Compound  Symmetry  Theory  Optical dielectric constant (real part, 633 nm)
Mg6U9PdRu2  R-3m  ML-r2SCAN  -6.7
Ba2Ag3Pd3Au2  Imma  ML-r2SCAN  -1.1
Y4AuZn3  Pmma  ML-r2SCAN  0.3
Ca8Al3In3Pt4  R3m  ML-r2SCAN  -4.6
Mn15Al  Pmna  ML-r2SCAN  1.3
Sc6AlGeAu9  Immm  ML-r2SCAN  -3.0
Sc5CoSe4  P42/mmc  ML-r2SCAN  5.1
NaLaGe2  Pnma  ML-r2SCAN  9.6
Ba6SeS4  Cmcm  ML-r²SCAN+rVV10  2.1
SrNiCuGa2  P4/nmm  ML-r2SCAN  -11.9
K4NaSb3O12  Im-3m  ML-r2SCAN  2.0
SrHfSc3Co2Sn3  F-43m  ML-r2SCAN  9.8